{"compound": "MgMnGaBr2Cl6", "space_group": "C2/c", "method": "ML-r2SCAN+U", "mean electron effective mass [m_e]": 4.3}
{"compound": "Te4O9", "space_group": "R-3", "method": "ML-r2SCAN", "mean electron effective mass [m_e]": 1.07}
{"compound": "YbTiSbO6", "space_group": "P312", "method": "ML-r2SCAN", "mean electron effective mass [m_e]": 22.6}
{"compound": "ordered Sr0.5Ca0.5O2", "space_group": "P4/nbm", "method": "ML-r2SCAN+rVV10", "mean electron effective mass [m_e]": 0.85}
{"compound": "ScSbO3", "space_group": "R-3", "method": "ML-r2SCAN", "mean electron effective mass [m_e]": 1.33}
{"compound": "C12H23PTe", "space_group": "P-1", "method": "ML-r2SCAN+rVV10", "mean electron effective mass [m_e]": 3.0}
{"compound": "SbAsSO2", "space_group": "R-3m", "method": "ML-r2SCAN+rVV10", "mean electron effective mass [m_e]": 0.53}
{"compound": "cesium sodium lithium selenide Cs2NaLiSe2", "space_group": "C2/c", "method": "ML-r2SCAN+rVV10", "mean electron effective mass [m_e]": 0.31}